formula & theory & n-type SBH [eV] \\
\hline
NiAl (110)–KTaO3 (110) interface & ML-r²SCAN+rVV10 with HSE06 band edges & -0.42 \\